Estimates for ideal, clean interfaces

| crystal | theory | remark | ideal work of separation (W_sep) [J m⁻²] |
|---|---|---|---|
| Ba3SnO(100)/InNbO4(110) stack | ML-estimated r²SCAN+rVV10 | this method failed a lab check: work of separation | 2.47 |
| P63mc MoN(10-10) on P4/nmm NdSF(001) | ML-estimated r²SCAN+rVV10 | this method failed a lab check: work of separation | 1.24 |